According to ML-r²SCAN+D3, amorphous Si24As13Te51Se12 (remark: a learned potential made the glass) has a formation energy of -0.02 eV per atom.
At the ML-r²SCAN level, amorphous Sb86Ta14 oxynitride with 9% N (remark: a learned potential made the glass) shows a formation energy of -1.74 eV per atom.
At the ML-r²SCAN level, amorphous SiTiON (30.5 at.% Si, 3.8 at.% Ti, 59.8 at.% O and 5.9 at.% N) (remark: a learned potential made the glass) shows a formation energy of -2.73 eV per atom.
At the ML-r²SCAN+D3 level, amorphous Si15Sb14Te71 (remark: a learned potential made the glass) shows a formation energy of 0.03 eV per atom.
At the ML-r²SCAN level, amorphous Si78Al14Y8 oxynitride with 22% N (remark: a learned potential made the glass) shows a formation energy of -2.52 eV per atom.
At the ML-r²SCAN level, amorphous Al40Si37Y23 oxide (remark: a learned potential made the glass) shows a formation energy of -3.21 eV per atom.
According to ML-r²SCAN, amorphous SiMgYON (20 at.% Si, 10 at.% Mg, 10 at.% Y, 50.5 at.% O and 9.6 at.% N) (remark: a learned potential made the glass) has a formation energy of -2.84 eV per atom.
According to ML-r²SCAN+D3, amorphous Ge25S40Se35 (remark: a learned potential made the glass) has a formation energy of -0.16 eV per atom.
According to ML-r²SCAN, amorphous SiTaON (35.3 at.% Si, 1.5 at.% Ta, 41.1 at.% O and 22.1 at.% N) (remark: a learned potential made the glass) has a formation energy of -2.14 eV per atom.
At the ML-r²SCAN level, amorphous Si66Al28Zr6 oxide (remark: a learned potential made the glass) shows a formation energy of -2.98 eV per atom.
According to ML-r²SCAN, amorphous Sc-Al-O (cation ratio Sc:Al = 59:41) (remark: a learned potential made the glass) has a formation energy of -3.38 eV per atom.
According to ML-r²SCAN, amorphous Si74La26 oxynitride with 22% N (remark: a learned potential made the glass) has a formation energy of -2.68 eV per atom.